Machine-learning estimates, not calculations

Task: estimate the ML-estimated DFT-HSE06 result for interstitial vanadium (V, which isn't a vacancy) next to interstitial vanadium (V, which isn't a vacancy) in diamond cubic Si (Fd-3m) (remark: shallow levels aren't counted).
Answer: (+1/+2) CTL above the VBM 0.42 eV

Task: estimate the ML-predicted HSE06 result for the As_O-P_O pair in alpha-quartz GeO2 (P3121) (remark: shallow levels aren't counted).
Answer: ε(0/-1) − E_V 4.41 eV

Task: estimate the ML-estimated r2SCAN result for N(i) in the +1 charge state in Al2O3 (θ-phase).
Answer: hopping barrier for long-range diffusion 1.56 eV

Q: What does ML-estimated HSE06 give for interstitial Cu directly beside one N atom in an interstitial position in baddeleyite-type HfO2?
A: The binding energy with pair and constituents neutral is 3.28 eV.

Q: What does ML-HSE06 give for the Cl interstitial paired with one F atom in place of a host O atom at nearest-neighbour distance in hafnon, HfSiO4?
A: The pair binding energy at total charge 0 is 1.72 eV.

Task: estimate the ML-HSE06 result for a nearest-neighbor pair of an extra, interstitial K atom and a Na_La substitution in A-La2O3.
Answer: binding energy of the neutral pair 4.55 eV

Q: What does ML-predicted HSE06 give for a complex of a P_Si substitution and an extra, interstitial Cr atom in 4H-SiC?
A: The pair binding energy for a Fermi level at the conduction band's bottom is 0.9 eV.

Q: What does ML-estimated HSE06 give for a nearest-neighbor pair of a La atom occupying a Ga site and F at a Sb site in zinc-blende GaSb (remark: shallow levels aren't counted)?
A: The transition level above valence band (+2/0) is 0.19 eV.